Approximate values from a learned model for materials that may not exist (not simulated directly).

formula; theory; remark; Φm,eff [eV]
crystalline TiZnN₂/amorphous HfO₂ interface; ML-DFT-r2SCAN; "a learned potential made the glass; this method failed a lab check"; 4.07
crystalline W₃HfC₄/amorphous HfO₂ interface; ML-DFT-r2SCAN; "a learned potential made the glass; this method failed a lab check"; 4.04